# ML estimates for possibly hypothetical materials

Calculations on Li8Y3Cd3Co8 (C2/m, no. 12) with ML-r2SCAN yield a formation enthalpy of -0.01 eV atom⁻¹. Calculations on Ba4SrCaY12 (C2/m, no. 12) with ML-r2SCAN yield a formation enthalpy of 0.09 eV atom⁻¹. With ML-r2SCAN, we obtain for Ca2MgNb3Ge6Pd3 (Pmmm, no. 47) a formation enthalpy of -0.58 eV atom⁻¹. Calculations on Lu7Th5Ag9BiAs14 (Cm, no. 8) with ML-r2SCAN yield a formation enthalpy of -1.01 eV atom⁻¹.